Neural-network predictions for possibly hypothetical materials (not calculations).

Formula, Space group, Theory, G-modulus [GPa]
AgMg14AlO16, Pmmm, ML-r2SCAN, 114